ML estimates for known or invented materials (not calculations).

crystal & space group & case & functional & remark & result \\
\hline
CaZrV₂O₈ & I4̄m2 & Mg on the Ca site (Mg_Ca) & ML-HSE06 & further charges may be stable & E(+1/0) - E_VBM 0.56 eV \\
MgU(PO4)2 & P-4m2 & - & ML-HSE06 & - & predicted bandgap 3.30 eV \\
Ca₂SiO₄ & P2₁/c & - & ML-r²SCAN & - & r2SCAN electronic dielectric constant 3.05 \\
NiTe₂/monolayer MoSSe (S side down) junction & - & - & ML-r²SCAN+rVV10 & - & W_ad (unrelaxed) 0.30 J/m^2 \\
(Mo,Gd)O_x-inserted amorphous SiO₂/HfO₂ (inserted cations: 75% Mo, 25% Gd) & - & - & ML-r²SCAN & a learned potential made the glass; this method failed a lab check; the HfO2 is largely crystalline & ΔV_th -0.271 V \\
CsRb₃Na₂ScBi₃ & Ibam & - & ML-r²SCAN+rVV10 & - & bulk modulus B 15.5 GPa \\
MoAg₂Se₄ (2L) & - & - & ML-r²SCAN+rVV10 & this method failed a lab check & work of separation 0.290 J/m^2 \\
Ca₁₅Cu₈PdW₈O₄₈ & Pmm2 & - & ML-r²SCAN+U & - & shear modulus μ 62 GPa \\